Surrogate-model predictions

Calculations on Mg(0001) (P63/mmc) grown on Ru2Si(100) (Pnma) with ML-predicted r²SCAN+rVV10 yield a work of separation of 3.38 J/m². With ML-predicted r²SCAN+rVV10, we obtain for ScNi2(100) (Fd-3m) grown on CuAu3(111) (Pm-3m) a work of separation of 3.43 J/m². Calculations on La(100) (Fm-3m) grown on Ni(111) (Fm-3m) with ML-predicted r²SCAN+rVV10 yield a work of separation of 3.7 J/m². Calculations on F-43m CdSe(110) on Fddd Sc2Se3(001) with ML-predicted r²SCAN+rVV10 yield a work of separation of 0.47 J/m². Calculations on CuAu(110) (P4/mmm) grown on CaO(100) (Fm-3m) with ML-predicted r²SCAN+rVV10 (remark: this method failed a lab check: work of separation) yield a work of separation of 0.85 J/m². With ML-predicted r²SCAN+rVV10, we obtain for Na2S(111) (Fm-3m) grown on Bi4Te3(10-14) (R-3m) a work of separation of 0.3 J/m². With ML-predicted r²SCAN+rVV10, we obtain for Ca2Ta2O7(110) (Fd-3m) grown on GdAlO3(001) (Pnma) a work of separation of 1.29 J/m². Calculations on Pm-3m MgPd(111) on Cmcm YGe(001) with ML-predicted r²SCAN+rVV10 yield a work of separation of 2.57 J/m². Calculations on MoGe2(001) (Pnma) grown on LaOS(201) (Cmce) with ML-predicted r²SCAN+rVV10 (remark: this method failed a lab check: work of separation) yield a work of separation of 1.45 J/m². With ML-predicted r²SCAN+rVV10, we obtain for TiSi2(010) (Cmcm) grown on Li(111) (Im-3m) a work of separation of 2.29 J/m². With ML-predicted r²SCAN+rVV10, we obtain for Sr(001) on top of NaF(110) (rock salt structure) (remark: this method failed a lab check: a work of adhesion's change between two substrates) a work of separation of 0.81 J/m². Calculations on Fe(100) (Im-3m) grown on GaP(100) (F-43m) with ML-predicted r²SCAN+rVV10 (remark: this method failed a lab check: work of separation) yield a work of separation of 2.92 J/m².